Machine-learning estimates, not calculations

hexagonal BaAg5 (0001)/trigonal NiTe2 (0001) interface by surrogate r2SCAN+rVV10 → ideal work of separation (W_sep) 1.2 J/m2
I4/mcm Cr5B3(112) on P63/mmc Ti2GaN(0001) by surrogate r2SCAN+rVV10 → ideal work of separation (W_sep) 5.4 J/m2
bcc Mo (111)/SiC (110) [F-43m] interface by surrogate r2SCAN+rVV10 (remark: this method failed a lab check: work of separation) → ideal work of separation (W_sep) 3.5 J/m2
rutile IrO2 (100)/tetragonal Nb3B2 (110) interface by surrogate r2SCAN+rVV10 → ideal work of separation (W_sep) 5.7 J/m2
cubic K2SiF6 (110)/cubic TlBr (110) interface by surrogate r2SCAN+rVV10 → ideal work of separation (W_sep) 0.4 J/m2
Nb (110) coating on SrF2 (110) by surrogate r2SCAN+rVV10 (remark: this method failed a lab check: a work of adhesion's change between two substrates) → separation work 0.7 J/m2
tetragonal PbClF (001)/tetragonal HfO2 (001) interface by surrogate r2SCAN+rVV10 → ideal work of separation (W_sep) 0.3 J/m2
tetragonal V3B2 (110)/hexagonal Tm (10-11) interface by surrogate r2SCAN+rVV10 → ideal work of separation (W_sep) 3.9 J/m2
Pd(001) on TaN(10−10) (tungsten carbide structure) by surrogate r2SCAN+rVV10 (remark: this method has passed no lab check, and failed one on pairs that react) → separation work 2.4 J/m2
trigonal BaMg2P2 (0001)/trigonal HfS2 (0001) interface by surrogate r2SCAN+rVV10 → ideal work of separation (W_sep) 0.6 J/m2
monoclinic LaNbO4 (010)/M'-GdTaO4 (001) interface by surrogate r2SCAN+rVV10 → ideal work of separation (W_sep) 2.2 J/m2
Pm-3m FeCo(110) on P63/mmc K3As(10-10) by surrogate r2SCAN+rVV10 (remark: this method failed a lab check: work of separation) → ideal work of separation (W_sep) 0.6 J/m2
CsCl-type PrHg (110)/cubic PtSn2 (110) interface by surrogate r2SCAN+rVV10 → ideal work of separation (W_sep) 1.9 J/m2
cation-ordered rock-salt Li3NbO4 (100)/rock-salt NiO (100) interface by surrogate r2SCAN+rVV10 → ideal work of separation (W_sep) 2.3 J/m2
hexagonal NbSi2 (0001)/zinc-blende BeTe (100) interface by surrogate r2SCAN+rVV10 (remark: this method failed a lab check: work of separation) → ideal work of separation (W_sep) 1.6 J/m2
Pm-3m RbCaF3(110) on P42/nmc ZrO2(100) by surrogate r2SCAN+rVV10 → ideal work of separation (W_sep) 1.5 J/m2
cubic Yb (100)/tetragonal SrMoO4 (001) interface by surrogate r2SCAN+rVV10 (remark: this method failed a lab check: work of separation) → ideal work of separation (W_sep) 1.2 J/m2
MAX-phase Ti2GaN (0001)/hexagonal K3Sb (0001) interface by surrogate r2SCAN+rVV10 (remark: this method failed a lab check: work of separation) → ideal work of separation (W_sep) 0.8 J/m2
hexagonal HfB2 (10-11)/hexagonal NbAu2 (10-11) interface by surrogate r2SCAN+rVV10 → ideal work of separation (W_sep) 3.3 J/m2
δ-NbN (100)/tetragonal CdZnTe2 (001) [zincblende (100)] interface by surrogate r2SCAN+rVV10 (remark: this method failed a lab check: work of separation) → ideal work of separation (W_sep) 1 J/m2
Cmcm NiB(110) on Pm-3m TbZn(100) by surrogate r2SCAN+rVV10 → ideal work of separation (W_sep) 3.7 J/m2
I4/mmm TiH2(112) on P-3m1 SnS2(0001) by surrogate r2SCAN+rVV10 (remark: this method failed a lab check: work of separation) → ideal work of separation (W_sep) 1.3 J/m2
bcc Mo (110)/tetragonal PaAs2 (001) interface by surrogate r2SCAN+rVV10 → ideal work of separation (W_sep) 3.1 J/m2
Pnma MoGe2(001) on Fm-3m Pb(100) by surrogate r2SCAN+rVV10 → ideal work of separation (W_sep) 1.9 J/m2